Learned estimates of DFT results for possibly hypothetical materials:

We ran ML-r2SCAN+rVV10 on Al3CaRbSi5O16 [R3m, no. 160] and found that its bulk modulus is 92 GPa.
We ran ML-DFT-r2SCAN on AlRu2Ti3 [Fd-3m, no. 227] and found that its bulk modulus is 176 GPa.
When AuAg4F [P4/mmm, no. 123] is calculated with ML-DFT-r2SCAN, the bulk modulus is 107 GPa.
When Ga4PtCu [P4/mmm, no. 123] is calculated with ML-DFT-r2SCAN, the bulk modulus is 110 GPa.